Compound	Functional	Remark	Result
film of SnO2 on single-layer WS2	ML-r²SCAN with hybrid band edges	a learned potential made the glass; this method failed a lab check	band offset CBM(SnO2) − CBM(WS2) -1.85 eV
film of Nb2Zr2O9 on GaN	ML-r²SCAN with hybrid band edges	a learned potential made the glass; this method failed a lab check	band offset CBM(Nb2Zr2O9) − CBM(GaN) 0.92 eV
amorphous Al0.8Zr0.2O1.6 on GaN	ML-r²SCAN with hybrid band edges	a learned potential made the glass; this method failed a lab check	band offset CBM(Al0.8Zr0.2O1.6) − CBM(GaN) 2.42 eV
film of Al0.5Ta0.5O1.71N0.19 on Si	ML-r²SCAN with hybrid band edges	a learned potential made the glass; this method failed a lab check	band offset CBM(Al0.5Ta0.5O1.71N0.19) − CBM(Si) 0.72 eV
film of Er0.6Lu0.4O1.5 on 4H-SiC	ML-r²SCAN with hybrid band edges	a learned potential made the glass; this method failed a lab check; 4f levels left out	band offset CBM(Er0.6Lu0.4O1.5) − CBM(4H-SiC) -0.09 eV
film of Ti0.9P0.1O1.95 on GaN	ML-r²SCAN with hybrid band edges	a learned potential made the glass; this method failed a lab check	band offset CBM(Ti0.9P0.1O1.95) − CBM(GaN) 0.80 eV
film of Ge0.8Al0.2O1.9 on single-layer MoSe2	ML-r²SCAN with hybrid band edges	a learned potential made the glass; this method failed a lab check	band offset CBM(Ge0.8Al0.2O1.9) − CBM(MoSe2) 0.37 eV
amorphous Ta0.6Er0.4O2.1 on monolayer MoS2	ML-r²SCAN with hybrid band edges	a learned potential made the glass; this method failed a lab check; 4f levels left out	band offset CBM(Ta0.6Er0.4O2.1) − CBM(MoS2) 1.89 eV
film of Hf0.9Ca0.1O1.9 on GaN	ML-r²SCAN with hybrid band edges	a learned potential made the glass; this method failed a lab check	band offset CBM(Hf0.9Ca0.1O1.9) − CBM(GaN) 1.93 eV
film of Ge0.9Sm0.1O1.95 on GaN	ML-r²SCAN with hybrid band edges	a learned potential made the glass; this method failed a lab check; 4f levels left out	band offset CBM(Ge0.9Sm0.1O1.95) − CBM(GaN) 1.01 eV
film of Ga0.9Be0.1O1.05N0.26 on 4H-SiC	ML-r²SCAN with hybrid band edges	a learned potential made the glass; this method failed a lab check	band offset CBM(Ga0.9Be0.1O1.05N0.26) − CBM(4H-SiC) -1.05 eV
film of SmErO3 on InGaAs2	ML-r²SCAN with hybrid band edges	a learned potential made the glass; this method failed a lab check; 4f levels left out	band offset CBM(SmErO3) − CBM(InGaAs2) 2.47 eV
film of Tb0.5Si0.5O1.5N0.17 on single-layer WS2	ML-r²SCAN with hybrid band edges	a learned potential made the glass; this method failed a lab check; 4f levels left out	band offset CBM(Tb0.5Si0.5O1.5N0.17) − CBM(WS2) 2.59 eV
film of Al0.5Zr0.5O1.07N0.46 on single-layer MoS2	ML-r²SCAN with hybrid band edges	a learned potential made the glass; this method failed a lab check	band offset CBM(Al0.5Zr0.5O1.07N0.46) − CBM(MoS2) 1.70 eV
film of Y0.7Hf0.3O1.65 on GaN	ML-r²SCAN with hybrid band edges	a learned potential made the glass; this method failed a lab check	band offset CBM(Y0.7Hf0.3O1.65) − CBM(GaN) 1.56 eV
amorphous Ge0.8Nb0.2O2.1 on InP	ML-r²SCAN with hybrid band edges	a learned potential made the glass; this method failed a lab check	band offset CBM(Ge0.8Nb0.2O2.1) − CBM(InP) 1.80 eV